Machine-learning estimates for real and hypothetical materials (not first-principles results).

Calculations on a Tb₃Ag₄Ge₄(211) slab in Immm, no. 71 with ML-DFT (r2SCAN) yield a work function of 4.02 eV.
Calculations on amorphous Si79Cu21 oxynitride with 54% N with ML-DFT (r2SCAN) (remark: a learned potential made the glass) yield a static dielectric constant of 7.7.
Calculations on the tetragonal Ba₂ZnN₂(001)/monoclinic HfO₂(10-1) interface with ML-r2SCAN+rVV10 with HSE06 band edges yield a valence offset (film less substrate) of 3.10 eV.
Calculations on BaY₇Sn₂Sb₂Se₅ in P6₃/mmc, no. 194 with ML-hybrid DFT (HSE06) yield a predicted band gap of 0.00 eV.
Calculations on Ba₃GeO₄ in I-4m2, no. 119 with ML-DFT (r2SCAN) yield a predicted band gap of 1.91 eV.
Calculations on the orthorhombic PdS₂(001)/rhombohedral RhF₃(0001) interface with ML-r2SCAN+rVV10 with HSE06 band edges yield a valence offset (film less substrate) of 1.14 eV.
Calculations on Ba on Ag's site in Na3AgO2 in Ibam with ML-hybrid DFT (HSE06) (remark: further charges may be stable) yield a transition level above valence band (+1/0) of 2.09 eV.
With ML-hybrid DFT (HSE06), we obtain for CuNi₄O₈ in R-3m, no. 166 a formation energy of -0.85 eV/atom.